These calculated values have been blurred a little, so none is exact

When Re on W's site next to a vacancy of W in bulk 2H-WS2 is calculated with approximate HSE06, the (-1/-2) level measured from the valence band maximum is 0.53 eV.

When an empty Si lattice site next to the V_N defect in sinoite (Si2N2O) is calculated with approximate HSE06 (remark: v_N–v_Si(-1) can rearrange into a lower defect; v_N–v_Si can rearrange into a lower defect; v_N can rearrange into a lower defect; the host may rearrange around v_Si(-2); v_Si can rearrange into a lower defect), the binding energy (positive if they attract) (v_N(+1) + v_Si(-2) → v_N–v_Si(-1)) is 4.85 eV.

We ran approximate r2SCAN on interstitial Be [+2] in Ga2O3 (space group C2/m) (β-phase) and found that its migration barrier (along [0 1 0]) is 1.43 eV.

When interstitial H next to the H interstitial in silicon is calculated with approximate HSE06, the binding energy for E_F pinned at the valence band's top is 0.4 eV.

We ran approximate HSE06 on Mg on Hf's site next to interstitial H in HfO2 (space group Pca21) (remark: the host may rearrange around Mg_Hf–H_i(+1)) and found that its +1/-1 level, VBM-referenced is 0.64 eV.

When the Al_Si-Li_i complex in quartz (SiO2) (space group P3221) is calculated with approximate HSE06, the complex binding energy for total charge +1 is 0.59 eV.

When Mo on W's site next to P on Se's site in 2H-WSe2 (space group P63/mmc) is calculated with approximate HSE06, the binding energy (positive if they attract) (Mo_W(0) + P_Se(-1) → Mo_W–P_Se(-1)) is 0.7 eV.

When a Ga atom occupying a Ti site paired with an O vacancy in rutile TiO2 is calculated with approximate HSE06 (remark: sensitive to the host's soft mode), the neutral-state association energy is 2.72 eV.

We ran approximate HSE06 on Al in place of one Ge atom next to a V_Ge vacancy in germanium (remark: Al_Ge–v_Ge(-2) may not be converged) and found that its energy released by the reaction Al_Ge(-1) + v_Ge(-1) → Al_Ge–v_Ge(-2) is 0.39 eV.

When one Zn atom in place of a host Al atom paired with interstitial Cu at nearest-neighbour distance in α-Al2O3 (space group R-3c) is calculated with approximate HSE06 (remark: Zn_Al–Cu_i(+2) can rearrange into a lower defect; Zn_Al–Cu_i can rearrange into a lower defect), the ε(+2/+1) − E_V is 1.43 eV.

When Ar(i), q = 0 in Sc2O3 (space group Ia-3) (bixbyite) is calculated with approximate r2SCAN, the hopping barrier for long-range diffusion (in all three dimensions) is 2.54 eV.

When Hf substituting for In paired with Li replacing a Zn atom in InGaZnO4 (space group P2/m) (an ordered alloy) is calculated with approximate HSE06, the energy lowering upon pairing, Hf_In(+1) + Li_Zn(0) → Hf_In–Li_Zn(+1) is 0.51 eV.

We ran approximate r2SCAN on the +2 state of Ru in interstitial configuration in GeO2 (rutile) and found that its migration barrier (along [1 0 0]) is 2.48 eV.

When As atom at an interstitial site [+3] in HfSiO4 (space group I41/amd) (zircon-type) is calculated with approximate HSE06, the long-range migration barrier (in all three dimensions) is 1.35 eV.

When the C_Ga-V_N pair in wurtzite GaN (space group P63mc) is calculated with approximate HSE06 (remark: C_Ga–v_N can rearrange into a lower defect), the +4/+2 thermodynamic level (from VBM) is 0.72 eV.

We ran approximate HSE06 on a vacancy on the La site beside substitutional Mg on the Al sublattice in rhombohedral LaAlO3 and found that its -3/-4 level relative to the VBM is 0.63 eV.

We ran approximate HSE06 on the Be_B-Si_B pair in bulk hexagonal BN and found that its +1/0 level, VBM-referenced is 0.47 eV.

When a nearest-neighbor pair of Na substituting for Mg and N in place of one O atom in rock-salt MgO is calculated with approximate HSE06, the defect-pair binding energy for N_O(+1) + Na_Mg(-1) → N_O–Na_Mg(0) is 0.56 eV.

We ran approximate r2SCAN on mobile interstitial In with charge +3 in 3C-SiC and found that its migration enthalpy (in all three dimensions) is 3.93 eV.

We ran approximate r2SCAN on interstitial boron diffusion in TiN (space group Fm-3m) (rock-salt) and found that its migration barrier (in all three dimensions) is 1.13 eV.

When a W_In substitution beside a Hf atom occupying an In site in bixbyite In2O3 is calculated with approximate HSE06, the binding energy with pair and constituents neutral is -0.67 eV.

We ran approximate HSE06 on B on C's site next to S on C's site in diamond and found that its defect-pair binding energy for B_C(-1) + S_C(+1) → B_C–S_C(0) is 1.91 eV.

We ran approximate HSE06 on the nearest-neighbour configuration of the B_Al substitutional defect and one O atom in place of a host N atom in wurtzite AlN and found that its binding energy of the 0 complex is 1.1 eV.

When Al substituting for Y next to an Al atom occupying an Y site in bixbyite Y2O3 is calculated with approximate HSE06, the binding energy (positive if they attract) (Fermi level at the conduction band's bottom) is 0.31 eV.

When Zn_Ag + V_Ag complex in Ag (fcc) is calculated with approximate r2SCAN, the activation energy for migration (in all three dimensions) is 0.72 eV.

When the nearest-neighbour pair of Cl on the O sublattice and N occupying one O site in monoclinic ZrO2 is calculated with approximate HSE06, the charge transition level (0/-1) below the conduction band minimum is 0.36 eV.

When Pd atom at an interstitial site in charge state 0 in AlAs (space group F-43m) (zinc-blende) is calculated with approximate HSE06 (remark: The lowest form's or the saddle's largest moves, in the smaller cell and then in HSE06, add up to over 0.8 Å, so HSE06's value is less sure), the migration barrier (in all three dimensions) is 0.56 eV.

When a boron atom occupying a germanium site next to a vacancy on the germanium site in zinc-blende SiGe (space group F-43m) (an ordered alloy) is calculated with approximate HSE06 (remark: B_Ge–v_Ge(+1) can rearrange into a lower defect; B_Ge–v_Ge(0) can rearrange into a lower defect; at or just beyond a band edge in HSE06), the ε(+1/0) above the valence band maximum is 0.04 eV.

When a nearest-neighbor pair of substitutional N on the O sublattice and a N_O substitution in rutile SnO2 is calculated with approximate HSE06, the binding energy when E_F lies at the conduction band's bottom is -0.46 eV.

When C at a site normally held by Si and Ge on the Si sublattice on neighbouring sites in β-Si3N4 is calculated with approximate HSE06, the position of the 0/-1 level above the VBM is 4.66 eV.

When the 1NN complex of the Ti-on-Hf substitution with La occupying one Zr site in Hf0.5Zr0.5O2 in hafnia's polar orthorhombic form, with Hf and Zr in alternate (001) planes is calculated with approximate HSE06, the fixed-charge binding energy (q = -2) is 0.31 eV.

We ran approximate HSE06 on Al on Si's site next to Al on Si's site in zircon-type ZrSiO4 (remark: the host may rearrange around Al_Si–Al_Si(+1)) and found that its pair binding energy (Al_Si(0) + Al_Si(+1) → Al_Si–Al_Si(+1)) is 0.98 eV.